Surrogate-model predictions

estimated r2SCAN+rVV10 predicts that tetragonal AlInP₂ (100) [zincblende (110)] grown on rhombohedral CuInO₂ (112̄0) has an ideal work of separation (W_sep) of 1.4 J m⁻².
estimated r2SCAN+rVV10 predicts that monoclinic CaGa₄O₇ (201̄) grown on rhombohedral CaPdF₆ (112̄0) has an ideal work of separation (W_sep) of 0.8 J m⁻².